Surrogate-model predictions

beta-Ga2O3, Mg replacing Ga neighboring interstitial C by surrogate hybrid DFT (HSE06) -> binding energy (positive if they attract) (Fermi level at the host's own trapped hole's level) 0.6 eV
hexagonal La2O3, Ge replacing La neighboring W replacing La by ML-estimated hybrid DFT (HSE06) -> binding energy (positive if they attract) (Fermi level at mid-gap) 0.44 eV
BN (F-43m), C replacing B neighboring W replacing B by ML-estimated hybrid DFT (HSE06) -> binding energy (positive if they attract) (C_B(-1) + W_B(-1) → C_B–W_B(-2)) 1.6 eV
baddeleyite (ZrO2), Sn replacing Zr neighboring interstitial Cl by ML-hybrid DFT (HSE06) -> binding energy (positive if they attract) (Sn_Zr(0) + Cl_i(0) → Sn_Zr–Cl_i(0)) 0.23 eV
InGaZnO4 (P2/m), Li replacing In neighboring Sr replacing Zn, an ordered alloy by ML-estimated hybrid DFT (HSE06) -> binding energy (positive if they attract) (between neutral defects) 0.75 eV
baddeleyite-type HfO2, Ba replacing Hf neighboring Fe replacing Hf by ML-hybrid DFT (HSE06) -> binding energy (positive if they attract) (between neutral defects) 1.2 eV
low quartz (SiO2), Ga replacing Si neighboring interstitial H by ML-estimated hybrid DFT (HSE06) -> binding energy (positive if they attract) (Ga_Si(0) + H_i(+1) → Ga_Si–H_i(+1)) 0.66 eV
cubic BAs (F-43m), C replacing As neighboring Ga replacing As by ML-hybrid DFT (HSE06) -> binding energy (positive if they attract) (C_As(-1) + Ga_As(-2) → C_As–Ga_As(-3)) -0.74 eV
bixbyite In2O3 (Ia-3), Be replacing In neighboring an O monovacancy by ML-hybrid DFT (HSE06) -> binding energy (positive if they attract) (Be_In(0) + v_O(+2) → Be_In–v_O(+2)) 1.12 eV
alpha-Al2O3 (R-3c), Sr on Al's site next to Zn on Al's site by estimated hybrid DFT (HSE06) -> binding energy (positive if they attract) (Fermi level at the valence band's top) 0.28 eV
β-Si3N4, Ga replacing Si neighboring Zr replacing Si by surrogate hybrid DFT (HSE06) -> binding energy (positive if they attract) (Ga_Si(-1) + Zr_Si(0) → Ga_Si–Zr_Si(-1)) -0.03 eV
HfSiO4 (I41/amd), Zr replacing Si neighboring a Hf monovacancy by ML-hybrid DFT (HSE06) -> binding energy (positive if they attract) (between neutral defects) 1.4 eV
2H-MoS2 (P63/mmc), Lu on Mo's site next to Ta on Mo's site by ML-hybrid DFT (HSE06) -> binding energy (positive if they attract) (Lu_Mo(-1) + Ta_Mo(-1) → Lu_Mo–Ta_Mo(-2)) -0.55 eV
zinc-blende ZnS, As replacing S neighboring Ga replacing Zn by estimated hybrid DFT (HSE06) -> binding energy (positive if they attract) (As_S(0) + Ga_Zn(+1) → As_S–Ga_Zn(+1)) 0.33 eV
c-Si, substitutional C neighboring substitutional Pd by ML-predicted hybrid DFT (HSE06) -> binding energy (positive if they attract) (C_Si(0) + Pd_Si(-1) → C_Si–Pd_Si(-1)) 0.52 eV
wurtzite BeO (P63mc), K on Be's site next to Sr on Be's site by ML-hybrid DFT (HSE06) -> binding energy (positive if they attract) (K_Be(0) + Sr_Be(0) → K_Be–Sr_Be(0)) 0.97 eV
diamond-cubic Ge, substitutional Sn neighboring interstitial F by ML-estimated hybrid DFT (HSE06) -> binding energy (positive if they attract) (Sn_Ge(0) + F_i(+1) → Sn_Ge–F_i(+1)) -0.02 eV
wurtzite ZnO (P63mc), Ga replacing Zn neighboring Ta replacing Zn by ML-estimated hybrid DFT (HSE06) -> binding energy (positive if they attract) (Ga_Zn(+1) + Ta_Zn(+3) → Ga_Zn–Ta_Zn(+4)) -1.26 eV
3C-SiC, B replacing C neighboring interstitial Cu by estimated hybrid DFT (HSE06) -> binding energy (positive if they attract) (between neutral defects) 2.79 eV
wurtzite GaN, Lu replacing Ga neighboring interstitial F by ML-estimated hybrid DFT (HSE06) -> binding energy (positive if they attract) (Fermi level at the conduction band's bottom) 0.72 eV
rutile SnO2 (P42/mnm), Ba replacing Sn neighboring interstitial Co by surrogate hybrid DFT (HSE06) -> binding energy (positive if they attract) (Fermi level at mid-gap) 2.2 eV
wurtzite AlN (P63mc), S on N's site next to Te on N's site by ML-hybrid DFT (HSE06) -> binding energy (positive if they attract) (Fermi level at the valence band's top) -0.89 eV
C (Fd-3m), substitutional Be neighboring substitutional In by surrogate hybrid DFT (HSE06) -> binding energy (positive if they attract) (Be_C(-1) + In_C(-1) → Be_C–In_C(-2)) 1.19 eV
HfZrO4 (Pc), Ba replacing Hf neighboring Mg replacing Hf, an ordered alloy by ML-estimated hybrid DFT (HSE06) -> binding energy (positive if they attract) (Ba_Hf(0) + Mg_Hf(0) → Ba_Hf–Mg_Hf(0)) 1.82 eV